Machine-learning estimates, not calculations

Task: estimate the ML-predicted r2SCAN+rVV10 result for the Cmcm Pd₃S(001)/R3c BiAlO₃(112̄0) interface (remark: this method failed a lab check: work of separation).
Answer: work of separation W_sep 1.62 J/m^2

Task: estimate the ML-predicted r2SCAN+rVV10 result for the I4/mcm Ni₂B(211)/Im3̄m W(100) interface.
Answer: work of separation W_sep 5.69 J/m^2